Task: estimate the ML-hybrid DFT (HSE06) result for Cu3CdO4 (space group Pm-3n).
Answer: electronic permittivity 5.77

Q: What does ML-r²SCAN+rVV10 give for the Na(110)–Na<sub>2</sub>O(110) interface (remark: this method failed a lab check)?
A: The work of separation is 0.61 J/m².